Estimates, from a fitted model

For each compound: ML-estimated refractive index; ML-estimated band-gap energy [eV]; ML-estimated formation enthalpy [eV/atom]; ML-estimated shear modulus [GPa]
Rb$_2$Ba$_2$S$_3$O$_{12}$: 1.58 7.48 -2.3 18.8
K$_4$FeSn$_2$Cl$_{15}$: 1.71 2.52 -1.6 7.2
Na3PbClF4: 1.56 5.08 -2.5 17.6
Li$_2$CS$_3$: 1.92 3.91 -0.74 8.4
TbScS$_3$: 2.75 2.01 -2.3 38.5
MgSb$_2$F$_{12}$ (P$\bar{1}$, No. 2): 1.40 6.67 -2.6 19.4
Ge6H2O13: 1.78 4.93 -1.8 53
SrH$_2$SO$_5$: 1.58 7.49 -2.0 20.4
Sr$_2$YTaN$_4$: 2.58 2.17 -1.4 66
CdBi$_2$Se$_4$: 4.26 0.63 -0.41 17.7
Ca$_2$O$_9$Pd$_3$Zn: 2.61 1.50 -1.5 59
Ca$_2$GdNbO$_6$: 2.07 4.06 -3.4 73
Ca2TeH2O6: 1.73 4.32 -2.1 38.5
Ho$_2$Te$_{0.38}$Se$_{0.62}$O$_2$: 2.43 2.57 -3.4 51
Lu$_{0.29}$Pr$_{0.71}$VO$_4$: 2.02 3.35 -3.1 45.0
Ce5Si3N9: 2.53 2.79 -1.7 83
NH$_4$MgF$_3$: 1.39 9.26 -1.9 22.7
Rb$_2$Ni$_2$(SO$_4$)$_3$: 1.61 4.30 -1.7 29.2
Ga$_{0.9471}$Al$_{0.0395}$Ta$_{0.4934}$Nb$_{0.5}$Cr$_{0.02}$O$_4$ (P2/c, No. 13): 2.20 4.06 -2.7 88
KLi$_4$HgBr$_3$O$_2$: 1.75 3.58 -1.7 14.1
NaPdF$_3$ (Pm$\bar{3}$m, No. 221): 1.70 2.69 -2.1 21.1
Bi2Cu(SO3)4: 1.85 2.56 -1.3 19.5
Ba2Tl2SO6 (P21/c): 1.92 3.45 -2.1 15.3
Ag2CaSiO4: 1.95 2.76 -2.1 23.3